Estimates for ideal, clean interfaces

Compound	Functional	Remark	Work of separation [J/m²]
TaIr3 (110)/V6Si5 (011)	estimated r2SCAN+rVV10	-	4.9
R-3m PdCoO2(01-15) on P63/mmc MnTe(0001)	estimated r2SCAN+rVV10	this method failed a lab check: work of separation	1.5